Task: estimate the ML-r2SCAN+rVV10 with HSE06 band edges result for Ni on Mg's site in Mg3CdTe4 (space group P-4m2) (in the growth that favours it most) (remark: further charges may be stable).
Answer: defect formation energy at the valence band maximum (q = +1) 0.62 eV

Q: What does ML-r2SCAN with HSE06 band edges give for interstitial H in SrY6O4(AsO4)4 (space group P-1) (in the growth that favours it most) (remark: further charges may be stable)?
A: The defect formation energy at the valence band maximum (q = +1) is -2.28 eV.

Q: What does ML-r2SCAN with HSE06 band edges give for a La dopant on a Ga site in Ga4C3 (space group R-3m, no. 166) (in the growth regime where the defect forms most readily) (remark: further charges may be stable)?
A: The defect formation energy at the valence band maximum (q = +1) is 2.71 eV.

Q: What does ML-r2SCAN with HSE06 band edges give for a Cl dopant on an O site in BaInAlO4 (space group Cmcm, no. 63) (in the growth regime where the defect forms most readily) (remark: further charges may be stable)?
A: The defect formation energy at the valence band maximum (q = +1) is -0.70 eV.

Task: estimate the ML-r2SCAN with HSE06 band edges result for an Al dopant on a Mg site in ordered MgSiAs0.5P1.5 (space group C2, no. 5) (in the growth regime where the defect forms most readily) (remark: further charges may be stable).
Answer: defect formation energy at the valence band maximum (q = +1) -0.71 eV

Task: estimate the ML-r2SCAN with HSE06 band edges result for a F dopant on a Se site in BiRuSe (space group P21/c, no. 14) (in the growth regime where the defect forms most readily) (remark: further charges may be stable).
Answer: defect formation energy at the valence band maximum (q = +1) 1.91 eV

Task: estimate the ML-r2SCAN with HSE06 band edges result for the H interstitial in Li4PbO4 (lithium orthoplumbate) (space group P-1, no. 2) (in the growth regime where the defect forms most readily) (remark: further charges may be stable).
Answer: defect formation energy at the valence band maximum (q = +1) -1.45 eV

Task: estimate the ML-r2SCAN+rVV10 with HSE06 band edges result for the B vacancy in SrB2Se4 (space group Cccm, no. 66) (in the growth regime where the defect forms most readily) (remark: further charges may be stable).
Answer: defect formation energy at the valence band maximum (q = +1) 0.95 eV

Task: estimate the ML-r2SCAN with HSE06 band edges result for the Zr self-interstitial in Zr (zirconium) (space group Cmcm, no. 63) (in the growth regime where the defect forms most readily) (remark: further charges may be stable).
Answer: defect formation energy at the valence band maximum (q = +1) 1.01 eV

Task: estimate the ML-r2SCAN with HSE06 band edges result for the O self-interstitial in Bi2Si4O11 (space group P2/m, no. 10) (in the growth regime where the defect forms most readily) (remark: further charges may be stable).
Answer: defect formation energy at the valence band maximum (q = +1) 1.91 eV

Task: estimate the ML-r2SCAN with HSE06 band edges result for Cr on Zr's site in Bi2ZnZrO6 (space group R3) (in the growth that favours it most) (remark: further charges may be stable).
Answer: defect formation energy at the valence band maximum (q = +1) -1.22 eV

Q: What does ML-r2SCAN+rVV10 with HSE06 band edges give for a N dopant on an As site in Ba21Al3In15As32 (space group P21/c, no. 14) (in the growth regime where the defect forms most readily) (remark: further charges may be stable)?
A: The defect formation energy at the valence band maximum (q = +1) is 2.28 eV.

Task: estimate the ML-r2SCAN with HSE06 band edges result for the Zr vacancy in Zr3O3N2 (space group Cm, no. 8) (in the growth regime where the defect forms most readily) (remark: further charges may be stable).
Answer: defect formation energy at the valence band maximum (q = +1) 6.35 eV

Q: What does ML-r2SCAN with HSE06 band edges give for the W vacancy in WO3 (tungsten trioxide) (space group P21/c, no. 14) (in the growth regime where the defect forms most readily) (remark: further charges may be stable)?
A: The defect formation energy at the valence band maximum (q = +1) is 5.96 eV.

Q: What does ML-r2SCAN with HSE06 band edges give for a Ge dopant on a W site in ordered W0.5Mo0.5O3 (space group Amm2, no. 38) (in the growth regime where the defect forms most readily) (remark: further charges may be stable)?
A: The defect formation energy at the valence band maximum (q = +1) is 2.63 eV.

Q: What does ML-r2SCAN with HSE06 band edges give for a S dopant on a Te site in ordered CaZn4Te2.5Se2.5 (space group P-31m, no. 162) (in the growth regime where the defect forms most readily) (remark: further charges may be stable)?
A: The defect formation energy at the valence band maximum (q = +1) is 0.55 eV.

Task: estimate the ML-r2SCAN with HSE06 band edges result for a La dopant on a Mg site in Mg3Ga2O6 (space group I4/mmm, no. 139) (in the growth regime where the defect forms most readily) (remark: further charges may be stable).
Answer: defect formation energy at the valence band maximum (q = +1) -1.15 eV

Task: estimate the ML-r2SCAN+rVV10 with HSE06 band edges result for K on Ba's site in BaBi2O4 (space group C2/m) (in the growth that favours it most) (remark: further charges may be stable).
Answer: defect formation energy at the valence band maximum (q = +1) 1.10 eV

Q: What does ML-r2SCAN with HSE06 band edges give for a F dopant on an O site in InO (indium monoxide) (space group I4/mmm, no. 139) (in the growth regime where the defect forms most readily) (remark: further charges may be stable)?
A: The defect formation energy at the valence band maximum (q = +1) is -1.31 eV.

Q: What does ML-r2SCAN+rVV10 with HSE06 band edges give for a Nb antisite on the Cu site in CsCu2NbSe4 (space group Ama2, no. 40) (in the growth regime where the defect forms most readily) (remark: further charges may be stable)?
A: The defect formation energy at the valence band maximum (q = +1) is 1.45 eV.

Q: What does ML-r2SCAN with HSE06 band edges give for an Al dopant on a Ge site in CaGeO3 (calcium metagermanate) (space group Pnma, no. 62) (in the growth regime where the defect forms most readily) (remark: further charges may be stable)?
A: The defect formation energy at the valence band maximum (q = +1) is 1.19 eV.

Q: What does ML-r2SCAN with HSE06 band edges give for a Cl dopant on an O site in AlGeO3 (space group P-31m, no. 162) (in the growth regime where the defect forms most readily) (remark: further charges may be stable)?
A: The defect formation energy at the valence band maximum (q = +1) is -0.63 eV.

Q: What does ML-r2SCAN with HSE06 band edges give for an O dopant on a P site in Ra5P8 (space group C2/m, no. 12) (in the growth regime where the defect forms most readily) (remark: further charges may be stable)?
A: The defect formation energy at the valence band maximum (q = +1) is 0.44 eV.

Task: estimate the ML-r2SCAN with HSE06 band edges result for a Cl dopant on an O site in ordered Mg0.75Zn0.25O (space group P4/mmm, no. 123) (in the growth regime where the defect forms most readily) (remark: further charges may be stable).
Answer: defect formation energy at the valence band maximum (q = +1) 0.27 eV

Task: estimate the ML-r2SCAN+rVV10 with HSE06 band edges result for a Sn dopant on an In site in Ba3InSe4Br (space group I4/mcm, no. 140) (in the growth regime where the defect forms most readily) (remark: further charges may be stable).
Answer: defect formation energy at the valence band maximum (q = +1) -1.41 eV

Q: What does ML-r2SCAN with HSE06 band edges give for Ta on Zr's site in La4Zr5O16 (space group P21/c) (in the growth that favours it most) (remark: further charges may be stable)?
A: The defect formation energy at the valence band maximum (q = +1) is -3.81 eV.

Task: estimate the ML-r2SCAN+rVV10 with HSE06 band edges result for a Te antisite on the Sr site in ordered SrTe0.5Se0.5 (space group R3m, no. 160) (in the growth regime where the defect forms most readily) (remark: further charges may be stable).
Answer: defect formation energy at the valence band maximum (q = +1) 1.41 eV

Task: estimate the ML-r2SCAN with HSE06 band edges result for a Ti dopant on a Nb site in Ba6SnNb4O18 (space group R-3m, no. 166) (in the growth regime where the defect forms most readily) (remark: further charges may be stable).
Answer: defect formation energy at the valence band maximum (q = +1) 0.17 eV

Q: What does ML-r2SCAN with HSE06 band edges give for a Cl dopant on an O site in Zn3O(SO4)2 (zinc oxysulfate) (space group P21/m, no. 11) (in the growth regime where the defect forms most readily) (remark: further charges may be stable)?
A: The defect formation energy at the valence band maximum (q = +1) is -1.35 eV.

Task: estimate the ML-r2SCAN with HSE06 band edges result for a Sm dopant on a Mg site in MgY2O4 (space group Cmcm, no. 63) (in the growth regime where the defect forms most readily) (remark: further charges may be stable).
Answer: defect formation energy at the valence band maximum (q = +1) -3.66 eV

Task: estimate the ML-r2SCAN with HSE06 band edges result for Br on O's site in BaSi2O5 (space group Pnma) (in the growth that favours it most) (remark: further charges may be stable).
Answer: defect formation energy at the valence band maximum (q = +1) -1.97 eV

Q: What does ML-r2SCAN+rVV10 with HSE06 band edges give for interstitial H in W2MoSe6 (space group P-6m2) (in the growth that favours it most) (remark: further charges may be stable)?
A: The defect formation energy at the valence band maximum (q = +1) is 0.84 eV.